Estimates for ideal, clean interfaces

We ran ML-estimated r²SCAN+rVV10 on CuAl2 (101) (I4/mcm) on LuPd (100) (Pm-3m) and found that its work of separation is 3.1 J m⁻².